Surrogate-model predictions

Fm-3m Ir(100) on P3121 Te(10-10) by surrogate r2SCAN+rVV10 (remark: this method failed a lab check: work of separation) -> work of separation 2.85 J/m²
TiAl(101) on Si-ended Ti3SiC2(0001) (312 MAX structure) by surrogate r2SCAN+rVV10 (remark: this method has passed no lab check, and failed one on pairs that react) -> work of separation 3.85 J/m²